Surrogate-model predictions

{"formula": "crystalline InGaZnO4, with Ga and Zn ordered in rows", "case": "Li_Zn-Mn_In complex", "xc": "ML-HSE06", "remark": "shallow levels aren't counted", "energy of the 0/-1 transition above the valence band top [eV]": 1.31}
{"formula": "θ-Al2O3", "sg": "C2/m", "case": "In on Al's site next to Si on O's site", "xc": "surrogate HSE06", "remark": "shallow levels aren't counted", "+4/+2 charge-state transition energy above the VBM [eV]": 1.93}
{"formula": "m-HfO2", "case": "complex formed by a tungsten atom occupying a hafnium lattice site and the vanadium interstitial", "xc": "estimated HSE06", "remark": "shallow levels aren't counted", "(+5/+4) level relative to the valence band maximum [eV]": 2.02}
{"formula": "β-Ga2O3", "case": "nearest-neighbor pair of interstitial Ni and interstitial Fe", "xc": "ML-estimated HSE06", "remark": "shallow levels aren't counted", "+4/+3 ionization level above the VBM [eV]": 1.56}